Properties predicted by machine learning for real and hypothetical materials

With ML-HSE06, we obtain for Cr on Be's site in BeCdSe2 [P-4m2] (remark: further charges may be stable) a transition level above valence band (+1/0) of 0.43 eV.

Calculations on the HoAuSn (100) [F-43m]/Al2O3 (0001) [R-3c] interface with ML-r²SCAN+rVV10 with HSE06 band edges (remark: 4f levels left out) yield a valence offset (film less substrate) of 4.71 eV.

Calculations on a PtBi3Te(001) slab [P21/m] with ML-r²SCAN yield a work function of 4.18 eV.

With ML-RPBE, we obtain for the (2-1-16) surface of Ta2CuZn3 [P-31c] an adsorption energy of H by RPBE of -0.75 eV.